Estimated by a model fitted to DFT

{"formula": "Fm-3m Co2MnGe(100) on P-421m BaS3(100)", "xc": "estimated r2SCAN+rVV10", "remark": "this method failed a lab check: work of separation", "work of separation [J/m²]": 2.51}
{"formula": "Rh₂P(110) [Fm3̄m]/Ca(111) [Fm3̄m]", "xc": "estimated r2SCAN+rVV10", "work of separation [J/m²]": 2.9}